{"compound": "Ti6GeN (0001)", "space_group": "R-3m, rhombohedral", "method": "ML-r²SCAN", "work function [eV]": 4.5}
{"compound": "C3H6BrNaN2", "space_group": "P21/c", "method": "ML-r2SCAN+rVV10", "electron band mass [m_e]": 1.9}
{"compound": "Y8Al3Ge9 (yttrium aluminum germanide)", "space_group": "C2/m, monoclinic", "system": "(010) surface plane", "method": "an ML model of the study of adsorption in HSE06+D4 (starting from r2SCAN's structures)", "HSE06+D4 adsorption energy of oxygen [eV]": -2.1}
{"compound": "amorphous ZrO2/crystalline Mo3TiPd4 interface, with 4.5 O/nm² at the interface", "method": "ML-r²SCAN", "remark": "a learned potential made the glass; this method failed a lab check", "effective workfunction Φ_eff [eV]": 4.4}
{"compound": "Hf-Cu-Au compound Hf4CuAu", "space_group": "P4/mmm, tetragonal", "method": "ML-r²SCAN", "bulk elastic modulus [GPa]": 134}
{"compound": "RhBi on AlN(0001)", "method": "ML-r2SCAN with HSE06 band edges", "remark": "this method failed a lab check", "n-type barrier height [eV]": 2.1}
{"compound": "Sc5N4H", "space_group": "I4/m, tetragonal", "method": "ML-HSE", "predicted band gap E_g [eV]": 0.0}
{"compound": "BaPt2Se3 (barium platinum selenide)", "space_group": "Pm, monoclinic", "method": "ML-HSE", "predicted band gap E_g [eV]": 1.3}
{"compound": "Ti6Ge2O", "space_group": "I4/mmm, tetragonal", "method": "ML-r²SCAN", "unscreened plasma frequency [eV]": 2.3}
{"compound": "La", "space_group": "P63/mmc", "system": "dilute Sc solute", "method": "ML-r²SCAN", "heat of solution with respect to the pure elemental solute [eV]": 0.3}
{"compound": "AgLu2KC4O12", "space_group": "P-1, triclinic", "method": "ML-r²SCAN", "electron band mass [m_e]": 1.0}
{"compound": "Li5Rh6Al", "space_group": "P2/m", "system": "(100) surface", "method": "ML-r²SCAN", "specific surface energy [J m-2]": 1.5}